| formula | symmetry | system | functional | remark | result |
|---|---|---|---|---|---|
| Br2FGa | No. 52 | - | ML-r²SCAN+rVV10 | - | electron band mass 0.5 mₑ |
| Nb5N4 | Pmn21 | Nb and N on each other's sites, charge: 0 | ML-DFT (r2SCAN) | - | formation energy of a close antisite pair 9.3 eV |
| W-ended W2B (001)–Sn (100) interface | - | - | ML-r²SCAN+rVV10 | this method failed a lab check | interfacial work of separation 3.2 J/m^2 |
| Pd2RuO2F4 | C2/m | (110) surface, from the bulk band edges | ML-hybrid DFT (HSE06) | - | IP 7.2 eV |
| Ag2Au4Ga5(10-2) slab | No. 10 | - | ML-DFT (r2SCAN) | - | γ_surf 0.7 J/m^2 |
| Co3Ti13(110) slab | No. 123 | - | ML-DFT (r2SCAN) | - | r²SCAN adsorption energy of H -1.2 eV |
| amorphous Ge0.9Si0.1O2 on Si | - | - | ML-r²SCAN with hybrid band edges | a learned potential made the glass; this method failed a lab check | conduction band discontinuity (Ge0.9Si0.1O2 minus Si) 0.9 eV |
| Sr2NiMoO6 | Fm-3m | (111) surface | an ML model of the study of adsorption in HSE06+D4 (starting from r²SCAN's structures) | - | adsorption energy E_ads of H2O calculated using HSE06 with the D4 dispersion correction -0.9 eV |
| La2MgRh4Sn3 | No. 115 | - | ML-DFT (r2SCAN) | - | heat of formation -0.8 eV/atom |
| Ag2CdIn2Pb3S6Se2 | No. 20 | - | ML-r²SCAN+rVV10 | - | bulk modulus 54 GPa |
| Mg2O4Si | No. 62 | interstitial H (H_i) | an ML model of the study of a defect (r²SCAN, against HSE06's band edges) | further charges may be stable | defect formation energy (DFE) with EF at the center of the band gap, under defect-favoring growth conditions 1.5 eV |
| ordered Cd0.25Zn0.75Se | No. 215 | evaluated at temperature T = 300 K | ML-r²SCAN+rVV10 | - | phonon thermal conductivity of the isotopically pure crystal 8 W/(m·K) |